Surrogate-model predictions

Calculations on P6/mmm LaGa2(0001) on P-6m2 TaN(10-10) with estimated r²SCAN+rVV10 yield a W_sep of 2.79 J/m².
Calculations on Ir(111) (Fm-3m) covered by Mo3Te4(11-20) (R-3) with estimated r²SCAN+rVV10 yield a W_sep of 2.22 J/m².
With estimated r²SCAN+rVV10, we obtain for PdP2O6(010) (Pmna) covered by MgCu2(111) (Fd-3m) (remark: this method failed a lab check: work of separation) a W_sep of 1.4 J/m².
With estimated r²SCAN+rVV10, we obtain for HgCdTe2(100) (P-4m2) [zincblende (110)] covered by Nb4O5(100) (P4_2/nmc) (remark: this method failed a lab check: work of separation) a W_sep of 2.1 J/m².
With estimated r²SCAN+rVV10, we obtain for Ru(0001) (P6_3/mmc) covered by FeNi3(111) (Pm-3m) a W_sep of 4.76 J/m².
Calculations on Nb3B4(001) (Immm) covered by NbSe2(0001) (P6_3/mmc) with estimated r²SCAN+rVV10 yield a W_sep of 2.63 J/m².
Calculations on the Ta(110)/Pb-terminated PbTiO3(100) (tetragonal perovskite type) interface with estimated r²SCAN+rVV10 (remark: this method failed a lab check: a work of adhesion's change between two substrates) yield a W_sep of 1.58 J/m².
With estimated r²SCAN+rVV10, we obtain for Pm-3m TiRe(100) on Pm-3m LaPb3(100) a W_sep of 2.83 J/m².
With estimated r²SCAN+rVV10, we obtain for BaSiO3(001) (P2_12_12_1) covered by PrCd(100) (Pm-3m) (remark: this method failed a lab check: work of separation) a W_sep of 0.85 J/m².
Calculations on Fd-3m Si(111) on F-43m GaP(111)B with estimated r²SCAN+rVV10 yield a W_sep of 2.26 J/m².
Calculations on NiSi(111) (Pnma) covered by Mo2N(001) (I4_1/amd) with estimated r²SCAN+rVV10 yield a W_sep of 3.34 J/m².
With estimated r²SCAN+rVV10, we obtain for PtP2(110) (Pa-3) covered by Hf5Ge3(10-10) (P6_3/mcm) (remark: this method failed a lab check: work of separation) a W_sep of 3.71 J/m².